A fitted model's guesses for known or invented materials

formula, symmetry, method, result
intermetallic Ca2Cu2Cd, "P4/mbm, #127", ML-r2SCAN meta-GGA, Drude plasma frequency calculated with r2SCAN 4.78 eV
Ti7Mn7GeAs2Pd7Se29, "P2_1/m, #11", ML-r2SCAN+rVV10, Drude plasma energy ħΩ_p 1.19 eV